CsBa$_{7}$Te$_{12}$O$_{36}$(O$_{2}$) (space group P1, triclinic), neutral vacancy on the O sublattice by ML-r²SCAN → total magnetic moment difference (cell with one vacancy minus perfect cell) 0.006 Bohr magnetons
SrAu$_{2}$Pd$_{2}$ (space group P6mm, hexagonal) by ML-r²SCAN → R(550 nm) 53.9 %
MnZrSe$_{3}$ (space group C2/m, monoclinic), T/K = 300 by ML-r²SCAN → frequency below which phonons contribute 90% of κ$_{L}$ 118 cm-1
La$_{2}$MgSi$_{2}$ (space group P4/mbm, tetragonal) by ML-r²SCAN → dip reflectivity R$_{dip}$ 47.0 %
Sr$_{4}$Ta$_{2}$WO$_{12}$ (space group R3m, rhombohedral), T/K = 300 by ML-r²SCAN → heat-capacity-weighted anharmonic linewidth (% of frequency) 3.97
ZrFeCu$_{2}$ (space group R$\bar{3}$m, rhombohedral) by ML-r²SCAN (remark: probably metallic, and in good metals electrons carry most of the heat) → κ$_{min}$ 0.99 W/(m·K)
SrCaAu2Bi4 (space group Amm2) by ML-r²SCAN → wavelength of the dip in R(λ) 482 nm
S$_{4}$SrCu$_{2}$ (space group R$\bar{3}$m, rhombohedral) by ML-r²SCAN → Weiss temperature θ$_{W}$ 5 K
SrMnTe2F10 (space group Cc), at 300 K by ML-r²SCAN+U → κ$_{L}$ along c 0.67 W/(m·K)
Ta$_{18}$As$_{5}$Se$_{4}$ (space group P4/nmm, tetragonal) by ML-r²SCAN+rVV10 → formation energy per atom including spin-orbit coupling -0.48 eV atom⁻¹
NaLiCr$_{4}$Cl$_{10}$ (space group I$\bar{4}$m2, tetragonal) by ML-r²SCAN shifted to the HSE06 gap → refractive index n (λ → ∞) 1.80
Cs2NaErF6 (space group Fm-3m), interstitial F by ML-HSE (remark: further charges may be stable; 4f levels left out) → E$_{c}$ − ε(0/−) 6.37 eV
Hg(ClO$_{4}$)$_{2}$·6H$_{2}$O (space group P$\bar{3}$m1, trigonal) by ML-r²SCAN with spin–orbit coupling → VB spin-splitting coefficient α 0.0000 eV Å
CrAgCa$_{2}$ (space group Pmm2, orthorhombic) by ML-r²SCAN → magnetization 0.005 T
La$_{5}$Dy$_{3}$O$_{12}$ (space group I2$_{1}$2$_{1}$2$_{1}$, orthorhombic) by ML-r²SCAN → effective g$_{33}$ along the optimum direction 2 mV m/N
BaCaMn$_{2}$O$_{5}$ (space group P4/mmm, tetragonal) by ML-r²SCAN → spin-wave bandwidth 83 meV